# Values estimated by a neural network for known or invented materials

Calculations on an Os(0001) coating on NaCl(001) with ML-r2SCAN+rVV10 (remark: this method failed a lab check) yield a work of separation of 0.45 J/m². Calculations on Al(111) on Sr-ended SrMoO3(001) (cubic perovskite structure) with ML-r2SCAN+rVV10 (remark: this method failed a lab check) yield a work of separation of 1.12 J/m². Calculations on a Fe(110) coating on YOF(0001) with ML-r2SCAN+rVV10 (remark: this method failed a lab check) yield a work of separation of 0.56 J/m². Calculations on a CoAl(110) coating on WSi₂(110) with ML-r2SCAN+rVV10 (remark: this method failed a lab check) yield a work of separation of 4.06 J/m². Calculations on Pt(111) on Pd2Si(11−21) (Fe2P structure) with ML-r2SCAN+rVV10 (remark: this method failed a lab check) yield a work of separation of 3.74 J/m². With ML-r2SCAN+rVV10, we obtain for Nb(110) on Al-ended Ti3AlC2(0001) (312 MAX structure) (remark: this method failed a lab check) a work of separation of 3.89 J/m². With ML-r2SCAN+rVV10, we obtain for In(101) on BP(110) (zinc blende structure) (remark: this method failed a lab check) a work of separation of 1.23 J/m². Calculations on a Cu(111) coating on polar orthorhombic hafnia-type ZrO₂(110) with ML-r2SCAN+rVV10 (remark: this method failed a lab check) yield a work of separation of 1.30 J/m². With ML-r2SCAN+rVV10, we obtain for a Cu(111) coating on corundum-type Ga₂O₃(011̄2) (remark: this method failed a lab check) a work of separation of 1.42 J/m². With ML-r2SCAN+rVV10, we obtain for an Os(0001) coating on anatase-type TiO₂(001) (remark: this method failed a lab check) a work of separation of 1.50 J/m². Calculations on a Nb(110) coating on LaInO₃(001) with ML-r2SCAN+rVV10 (remark: this method failed a lab check) yield a work of separation of 3.12 J/m². Calculations on NiAl(110) on C-ended Ti3AlC(001) (antiperovskite structure) with ML-r2SCAN+rVV10 (remark: this method failed a lab check) yield a work of separation of 3.04 J/m².